- RbF(100)/Mg2Sn(110) junction: ML-r2SCAN+rVV10 shortest film–substrate distance 1.99 angstrom
- Al5NiV in P4/mmm: ML-DFT (r2SCAN) lowest plasmon energy ħω_pl 16.9 eV
- TaOs3V4 in Pmmm: ML-DFT (r2SCAN) R_min at the reflectivity dip 56.6 %
- TcC3O3Cl in I-43m: ML-r2SCAN shifted to the HSE06 gap constringence 16.0